# Predictions of a model fitted to DFT for possibly hypothetical materials (not first-principles results)

compound; functional; remark; E_form [eV per atom]
amorphous Si89Mg11 oxynitride with 31% N; ML-r2SCAN+rVV10; a learned potential made the glass; -2.29
amorphous Y98Nb2 oxide; ML-r2SCAN+rVV10; a learned potential made the glass; -3.77